Q: What does ML-r2SCAN+rVV10 give for Zn3Sn2P4S (space group I-4m2) (temperature: 300)?
A: The directionally averaged lattice thermal conductivity κl at 300 K for a monoisotopic composition (Peierls–Boltzmann equation, r2SCAN) is 29 W m-1 K-1.

Q: What does ML-r2SCAN+U give for C3H4FeO5 (space group Pc, monoclinic) (evaluated at temperature T = 300 K)?
A: The isotopically pure κph is 1.5 W m-1 K-1.

Q: What does ML-r2SCAN give for KPaV2O8 (space group P-3m1, trigonal)?
A: The directionally averaged lattice thermal conductivity κl at 300 K for a monoisotopic composition (Peierls–Boltzmann equation, r2SCAN) is 1.3 W m-1 K-1.

Task: estimate the ML-r2SCAN result for K2BiGaSn4 (space group Cc, monoclinic) (temperature: 300).
Answer: directionally averaged lattice thermal conductivity κl at 300 K for a monoisotopic composition (Peierls–Boltzmann equation, r2SCAN) 0.6 W m-1 K-1

Task: estimate the ML-r2SCAN+rVV10 result for ordered AlTe0.5S2.5 (space group P1, triclinic) (evaluated at temperature T = 300 K).
Answer: isotopically pure κph 2.5 W m-1 K-1

Task: estimate the ML-r2SCAN result for Y4Cd2GaS2N9 (space group P-1) (at 300 K).
Answer: isotopically pure κph 4 W m-1 K-1

Task: estimate the ML-r2SCAN+rVV10 result for K2Ag2ThS4 (space group C2/m, monoclinic) (temperature: 300).
Answer: directionally averaged lattice thermal conductivity κl at 300 K for a monoisotopic composition (Peierls–Boltzmann equation, r2SCAN) 1.0 W m-1 K-1

Q: What does ML-r2SCAN give for Ba4Sn4PN7 (space group Pm-3m, cubic) (evaluated at temperature T = 300 K)?
A: The isotopically pure κph is 2.3 W m-1 K-1.

Q: What does ML-r2SCAN give for Tl3InAt4 (space group I4/mmm, tetragonal) (temperature: 300)?
A: The directionally averaged lattice thermal conductivity κl at 300 K for a monoisotopic composition (Peierls–Boltzmann equation, r2SCAN) is 0.4 W m-1 K-1.

Q: What does ML-r2SCAN give for Na3Be2ZnP3 (space group I422)?
A: The directionally averaged lattice thermal conductivity κl at 300 K for a monoisotopic composition (Peierls–Boltzmann equation, r2SCAN) is 3.1 W m-1 K-1.

Q: What does ML-r2SCAN give for BaLa2GeO5 (space group P4/mbm, tetragonal) (evaluated at temperature T = 300 K)?
A: The isotopically pure κph is 2.0 W m-1 K-1.

Q: What does ML-r2SCAN+rVV10 give for Fe2GeO4 (space group Imma)?
A: The directionally averaged lattice thermal conductivity κl at 300 K for a monoisotopic composition (Peierls–Boltzmann equation, r2SCAN) is 15 W m-1 K-1.

Q: What does ML-r2SCAN give for Na2NbOF5 (space group Cm, monoclinic) (evaluated at temperature T = 300 K)?
A: The isotopically pure κph is 1.1 W m-1 K-1.

Task: estimate the ML-r2SCAN result for In4C3 (space group R-3m, rhombohedral) (evaluated at temperature T = 300 K).
Answer: isotopically pure κph 10 W m-1 K-1

Task: estimate the ML-r2SCAN result for NaBiSn3(PO4)6 (space group R3, rhombohedral).
Answer: directionally averaged lattice thermal conductivity κl at 300 K for a monoisotopic composition (Peierls–Boltzmann equation, r2SCAN) 1.2 W m-1 K-1

Task: estimate the ML-r2SCAN+U result for FeSc3O6 (space group P-1, triclinic) (evaluated at temperature T = 300 K).
Answer: isotopically pure κph 10 W m-1 K-1

Q: What does ML-r2SCAN give for LiBa2BrO6 (space group Fm-3m, cubic) (temperature: 300)?
A: The directionally averaged lattice thermal conductivity κl at 300 K for a monoisotopic composition (Peierls–Boltzmann equation, r2SCAN) is 4 W m-1 K-1.

Q: What does ML-r2SCAN+U give for CaCrP2O7 (space group P-1, triclinic) (evaluated at temperature T = 300 K)?
A: The isotopically pure κph is 2.5 W m-1 K-1.

Q: What does ML-r2SCAN+rVV10 give for Zn2HAuOF8 (space group C2/c, monoclinic)?
A: The directionally averaged lattice thermal conductivity κl at 300 K for a monoisotopic composition (Peierls–Boltzmann equation, r2SCAN) is 1.9 W m-1 K-1.

Task: estimate the ML-r2SCAN result for Na11Ca11Ga3P14 (space group C2/m, monoclinic) (evaluated at temperature T = 300 K).
Answer: isotopically pure κph 1.1 W m-1 K-1

Task: estimate the ML-r2SCAN+U result for ordered Na0.25Li1.75MnF6 (space group P21/c, monoclinic) (evaluated at temperature T = 300 K).
Answer: isotopically pure κph 1.3 W m-1 K-1

Task: estimate the ML-r2SCAN result for SrCa2GeS4 (space group P31, trigonal) (temperature: 300).
Answer: directionally averaged lattice thermal conductivity κl at 300 K for a monoisotopic composition (Peierls–Boltzmann equation, r2SCAN) 1.8 W m-1 K-1

Q: What does ML-r2SCAN give for LaSc6GaO12 (space group R-3, rhombohedral) (temperature: 300)?
A: The directionally averaged lattice thermal conductivity κl at 300 K for a monoisotopic composition (Peierls–Boltzmann equation, r2SCAN) is 5 W m-1 K-1.

Q: What does ML-r2SCAN give for ordered NaInTe0.4Se0.6S (space group P-1, triclinic)?
A: The directionally averaged lattice thermal conductivity κl at 300 K for a monoisotopic composition (Peierls–Boltzmann equation, r2SCAN) is 0.9 W m-1 K-1.